ZrMo₂O₈ (001) [C2/c] contacted by Y₂BiO₂ (103) [I4/mmm] was studied in ML-r2SCAN+rVV10 with HSE06 band edges (remark: this method failed a lab check), where its Ec − EF at the interface equals 0.43 eV. Within ML-r2SCAN, In2Sn4W9 in Pbam is found to have a shear modulus G of 63 GPa. HgMoNbO₆ in Pbcn was studied in ML-r2SCANh (remark: without LO-TO splitting), where its highest Γ-point phonon frequency equals 980 cm^-1. The (010) surface of AgInSeS in Cc was studied in ML-r2SCAN, where its E_vac − E_VBM equals 5.92 eV.